Estimates, from a fitted model

ML-estimated band gap [eV]:
CaMn$_{1.8}$Cd$_{0.2}$P$_{2}$ 0.80
K$_{1.6}$Rb$_{0.4}$ZnS$_{2}$ (No. 72) 3.79
Cr$_{0.2}$In$_{0.8}$VF$_{6}$ 2.79
Na$_{2}$Zn$_{0.92}$Hg$_{0.08}$Ge$_{2}$Se$_{6}$ 2.35
LaCsSiS$_{4}$ (No. 11) 4.01
NaNdP$_{2}$Se$_{6}$ 1.98
RbYNi0.29Zn0.71S3 (Cmcm) 2.17
Nd$_{0.04}$Gd$_{1.96}$O$_{3}$ 5.45
Cd0.62Mn0.38Ga2Te4 1.42
CsNaMoS4 2.20
SnB2Se3F2 2.30
AsPNi 0.52
Sc$_{0.92}$Cu$_{3}$Sb$_{0.08}$Se$_{3}$ 0.63
BaNb$_{2}$Tb$_{0.58}$Gd$_{1.42}$O$_{9}$ 4.08
NbYbSiO$_{6}$ 4.12
Sr$_{2}$Ru$_{0.89}$Fe$_{0.11}$O$_{4}$ 0.60
Lu$_{0.4}$Yb$_{0.6}$VO$_{4}$ 3.66
Mo$_{6}$TeCl$_{14}$ 2.03
Ba$_{3}$Sc$_{2}$P$_{4}$O$_{16}$ 5.77
CdCu2Sb2S6 1.29
GaNaSe$_{2}$ 2.93
AgIn2S3Br 2.02
Bi0.01Sb0.99SeI 1.63
K$_{0.1}$Na$_{0.9}$InSe$_{2}$ (No. 166) 2.59
Cd$_{0.92}$Y$_{0.08}$O 2.76
Pb$_{0.9}$Sr$_{0.1}$S 0.91
K$_{6}$O$_{23}$Te$_{5}$V$_{2}$ 2.64
Bi$_{4}$Ca$_{3}$S$_{9}$ 1.14
WNdN$_{3}$ 1.28
K$_{1.2}$Na$_{1.8}$Sb 1.14
Na$_{1.92}$CuAg$_{0.08}$P$_{4}$O$_{12}$ 3.27
CdEuGeO$_{4}$ 2.79